Estimated by a model fitted to DFT

{"formula": "monoclinic HfO2", "sg": "P2_1/c", "case": "lithium–carbon complex (LiHf–CHf)", "xc": "ML-estimated HSE06", "remark": "shallow levels aren't counted", "transition level above valence band (-3/-5) [eV]": 4.88}
{"formula": "Si", "sg": "Fd-3m", "case": "vacancy-assisted diffusion of substitutional tantalum on silicon sites, diamond-cubic, +1 charge state", "xc": "estimated HSE06", "migration barrier [eV]": 2.12}
{"formula": "4H-SiC", "sg": "P63mc", "case": "Au on Si's site next to Cl on C's site", "xc": "ML-HSE06", "binding energy (positive if they attract) (Au_Si(-2) + Cl_C(+2) → Au_Si–Cl_C(0)) [eV]": 4.02}
{"formula": "hexagonal La2O3", "sg": "P-3m1", "case": "Ge on La's site next to Nb on La's site", "xc": "surrogate HSE06", "binding energy (positive if they attract) (Ge_La(-1) + Nb_La(0) → Ge_La–Nb_La(-1)) [eV]": 0.45}
{"formula": "2H-AlN", "case": "phosphorus–indium complex (PN–InAl)", "xc": "estimated HSE06", "binding energy (positive if they attract) (between neutral defects) [eV]": -0.05}
{"formula": "theta-Al2O3", "sg": "C2/m", "case": "As on O's site next to Sn on Al's site", "xc": "ML-HSE06", "remark": "shallow levels aren't counted", "transition level above valence band (+1/0) [eV]": 2.31}
{"formula": "zinc-blende InP", "sg": "F-43m", "case": "Ga on In's site next to Ga on P's site", "xc": "estimated HSE06", "remark": "shallow levels aren't counted", "transition level above valence band (+2/+1) [eV]": 0.13}
{"formula": "bixbyite In2O3", "sg": "Ia-3", "case": "chlorine–aluminum complex (ClO–AlIn)", "xc": "ML-estimated HSE06", "binding energy (positive if they attract) (Al_In(0) + Cl_O(+1) → Al_In–Cl_O(+1)) [eV]": 0.38}
{"formula": "β-Si3N4", "sg": "P6_3/m", "case": "zirconium–arsenic complex (ZrSi–AsN)", "xc": "estimated HSE06", "binding energy (positive if they attract) (As_N(+1) + Zr_Si(0) → As_N–Zr_Si(+1)) [eV]": 0.3}
{"formula": "cassiterite (SnO2)", "case": "phosphorus–calcium complex (PO–CaSn)", "xc": "estimated HSE06", "binding energy (positive if they attract) (Ca_Sn(-2) + P_O(+1) → Ca_Sn–P_O(-1)) [eV]": 1.39}
{"formula": "CaF2", "sg": "Fm-3m", "case": "nickel–cadmium complex (NiCa–CdCa)", "xc": "ML-HSE06", "remark": "shallow levels aren't counted", "transition level above valence band (-2/-4) [eV]": 8.89}
{"formula": "monoclinic ZrO2", "sg": "P21/c", "case": "Ba on Zr's site next to Ga on Zr's site", "xc": "ML-predicted HSE06", "binding energy (positive if they attract) (Ba_Zr(0) + Ga_Zr(0) → Ba_Zr–Ga_Zr(0)) [eV]": 1.72}